Machine-learning estimates (not calculations):

an ML model of the study of adsorption in HSE06 (starting from r2SCAN's structures) run on VW (Cmmm), (010) surface plane finished: adsorption energy of O by HSE06 = -2.42 eV
ML-RPBE run on Mg3In3Ge2 (P63/mcm), (10-10) surface finished: adsorption energy of H by RPBE = 0.18 eV
an ML model of the study of adsorption in HSE06+D4 (starting from r2SCAN's structures) run on Mg4Pd3Cu (Im-3m), (110) surface finished: adsorption energy of H by HSE06+D4 = -0.55 eV
an ML model of the study of adsorption in HSE06 (starting from r2SCAN+rVV10's structures) run on Mo2Ni3Pt3 (Immm), (100) surface finished: adsorption energy of O by HSE06 = -0.69 eV
ML-RPBE run on AuInSe2 (I-42d), (112) surface finished: adsorption energy of OOH by RPBE = 4.10 eV
ML-RPBE run on Al2TiV (P4/mmm), (102) surface plane finished: adsorption energy of H by RPBE = -0.83 eV
ML-RPBE run on Sr3Nb2As4 (C2/m), (010) surface finished: adsorption energy of Cl by RPBE = -2.37 eV
ML-DFT-r2SCAN run on BMn2 (I4/mcm), (101) surface plane finished: adsorption energy of O by r2SCAN = -1.36 eV
an ML model of the study of adsorption in HSE06+D4 (starting from r2SCAN's structures) run on AlRuSc (P-6m2), (0001) surface plane finished: adsorption energy of CO by HSE06+D4 = -2.26 eV
an ML model of the study of adsorption in HSE06 (starting from r2SCAN's structures) run on Ti7Zn (I4/mmm), (213) surface plane finished: adsorption energy of O by HSE06 = -3.52 eV
ML-RPBE run on Ir3AuBi8 (R-3), (01-12) surface finished: adsorption energy of OH by RPBE = 0.40 eV
ML-RPBE run on N19Th18 (C2), (010) surface plane finished: adsorption energy of N by RPBE = -1.18 eV
ML-RPBE run on C2CoMo3P3Ru5 (P4/mbm), (201) surface plane finished: adsorption energy of OH by RPBE = -0.57 eV
ML-RPBE run on ReW7 (Im-3m), (321) surface plane finished: adsorption energy of H by RPBE = -0.67 eV
an ML model of the study of adsorption in HSE06 (starting from r2SCAN's structures) run on Y16Ga8Pt3 (R-3), (0001) surface finished: adsorption energy of H by HSE06 = -1.10 eV
ML-RPBE run on FeS31TiW15 (P1), (001) surface plane finished: adsorption energy of CO by RPBE = -0.98 eV